formula, space group, case, method, result
RhMn3C2, "P63/mmc, #194", (10-10) face, ML-r2SCAN, surface energy 1.84 J/m2
CdSHI, "Pmn21, #31", -, ML-r²SCAN+rVV10, mean electron mass 0.272 m_e